Surrogate-model predictions

Q: What does ML-estimated r2SCAN+rVV10 give for P-6m2 WC(11-20) on Pnma SnSe(100) (remark: this method failed a lab check: work of separation)?
A: The work of separation is 1.59 J/m2.

Q: What does ML-estimated r2SCAN+rVV10 give for cubic SiGe (110)/tetragonal BaCu$_2$O$_2$ (100)?
A: The work of separation is 0.89 J/m2.

Task: estimate the ML-estimated r2SCAN+rVV10 result for rhombohedral Bi (0001)/tetragonal Ga$_2$Te$_5$ (101) (remark: this method failed a lab check: work of separation).
Answer: work of separation 0.32 J/m2

Q: What does ML-estimated r2SCAN+rVV10 give for orthorhombic Ni$_2$Si (001)/tetragonal SnO$_2$ (101) (remark: this method failed a lab check: work of separation)?
A: The work of separation is 2.44 J/m2.

Q: What does ML-estimated r2SCAN+rVV10 give for P6/mmm ZrB2(11-20) on P-3m1 HfTe2(0001)?
A: The work of separation is 1.03 J/m2.

Q: What does ML-estimated r2SCAN+rVV10 give for hexagonal Mo$_2$GaC (0001)/trigonal MgO$_2$H$_2$ (0001) (remark: this method failed a lab check: work of separation)?
A: The work of separation is 0.77 J/m2.

Task: estimate the ML-estimated r2SCAN+rVV10 result for face-centered cubic Al (100)/cubic ThN (100).
Answer: work of separation 1.82 J/m2

Q: What does ML-estimated r2SCAN+rVV10 give for tetragonal Ta$_2$Se (001)/cubic VN (100)?
A: The work of separation is 0.78 J/m2.

Task: estimate the ML-estimated r2SCAN+rVV10 result for hexagonal MoP (10$\bar{1}$1)/tetragonal WSi$_2$ (001).
Answer: work of separation 3.43 J/m2

Task: estimate the ML-estimated r2SCAN+rVV10 result for Im-3m Ta(100) on Fm-3m LaS(100).
Answer: work of separation 1.86 J/m2

Q: What does ML-estimated r2SCAN+rVV10 give for cubic Ta$_3$Al$_2$C (110)/tetragonal CdSnP$_2$ (110) (remark: this method failed a lab check: work of separation)?
A: The work of separation is 2.68 J/m2.

Task: estimate the ML-estimated r2SCAN+rVV10 result for monoclinic Hf$_2$Te (001)/tetragonal Si$_3$Ge (112) [diamond structure (110)] (remark: this method failed a lab check: work of separation).
Answer: work of separation 1.37 J/m2

Task: estimate the ML-estimated r2SCAN+rVV10 result for body-centered cubic Na (110)/cubic CuI (100) (remark: this method failed a lab check: work of separation).
Answer: work of separation 0.38 J/m2

Q: What does ML-estimated r2SCAN+rVV10 give for cubic Pd$_3$Sn (111)/cubic CuBr (110) (remark: this method failed a lab check: work of separation)?
A: The work of separation is 0.88 J/m2.

Task: estimate the ML-estimated r2SCAN+rVV10 result for cubic TiN (100)/orthorhombic Cu$_2$GeTe$_3$ (010).
Answer: work of separation 0.7 J/m2

Task: estimate the ML-estimated r2SCAN+rVV10 result for P-62m TaN(11-20) on R-3m NaScO2(10-14) (remark: this method failed a lab check: work of separation).
Answer: work of separation 0.56 J/m2